crystal	space group	theory	lowest plasmon [eV]
Zr5Mn2Nb3CoSi2Sn2	Cmmm	ML-r2SCAN	17.9